Machine-learning estimates, not calculations

Task: estimate the ML-estimated r2SCAN+rVV10 result for the InTe (111)/TaP (103) interface.
Answer: ideal work of separation 1.2 J m-2

Q: What does ML-estimated r2SCAN+rVV10 give for the Cu2GeTe3 (010)/Mo3Ga (100) interface?
A: The ideal work of separation is 2.6 J m-2.